Neural-network predictions for known or invented materials (not first-principles results)

formula	symmetry	case	theory	result
Ce2 Pt1(100) surface	Pnma	-	an ML model of the study of adsorption in HSE06+D4 (starting from r2SCAN's structures)	HSE06-D4 adsorption energy of CO -2.60 eV
As8 In1 Zr9(101̄0) surface	P6̄m2	-	ML-BEEF-vdW, on RPBE's structures	BEEF-vdW hydrogen adsorption energy E_ads -0.66 eV
C1 La2 V6(0001) surface	P3̄m1	-	ML-r2SCAN	r²SCAN ΔE_ads(O) -2.84 eV
Hf1 N1 Ti2(010) surface	C2/m	-	ML-RPBE	*CO adsorption energy ΔE from RPBE -3.00 eV
Be1 Cu2 Ge1 Te4(110) surface	I4̄	-	ML-RPBE	chlorine adsorption energy calculated with the RPBE functional -0.61 eV
Ge5 S3 Se8 Te8(001) surface	P1	-	ML-r2SCAN	r²SCAN ΔE_ads(O) 1.53 eV
Ca1 Pd11(0001) surface	P3̄m1	-	an ML model of the study of adsorption in HSE06 (starting from r2SCAN+rVV10's structures)	E_ad of H using HSE06 -0.84 eV
Ba2Zn4Ga3Al	P-4m2	(112) surface	ML-RPBE	oxygen adsorption energy calculated with the RPBE functional -1.22 eV
Ni2Pd2Pt13Au13	P-1	(11-2) surface	ML-r2SCAN	E_ads of CO (r2SCAN) -1.95 eV
MgCo4Zn8	I4/mmm	(110) surface	an ML model of the study of adsorption in HSE06 (starting from r2SCAN's structures)	CH₃ adsorption energy (HSE06) 0.55 eV
Ir2 Ru1(001) surface	I4/mmm	-	ML-RPBE	sulfur adsorption energy calculated with the RPBE functional -2.15 eV
Cl4 Nb1 O1 Tl1(201̄) surface	C2	-	ML-RPBE	oxygen adsorption energy calculated with the RPBE functional 2.89 eV
Ir24 Li14 N21 O9(100) surface	Fm3̄m	-	ML-r2SCAN	r²SCAN ΔE_ads(H) -1.04 eV
In1 Ni3 Te2(103) surface	I4/mmm	-	ML-RPBE	carbon adsorption energy calculated with the RPBE functional 3.36 eV
Fe2 Ru15 Tm2(101̄1) surface	R3̄m	-	ML-RPBE	carbon adsorption energy calculated with the RPBE functional 1.14 eV
B3 Hf2 Nb7(0001) surface	P6/mmm	-	ML-RPBE	oxygen adsorption energy calculated with the RPBE functional -2.75 eV